Calculated results with some random noise added

Crystal & Space group & System & Theory & Remark & Transition level ε(2+/1+) measured from the VBM [eV] \\
\hline
monoclinic HfO₂ & P2₁/c, no. 14 & lutetium–magnesium complex (Lu_Hf–Mg_Hf) & approximate HSE06 & the host may rearrange around Lu_Hf–Mg_Hf(+2); the host may rearrange around Lu_Hf–Mg_Hf(+1) & -0.06 \\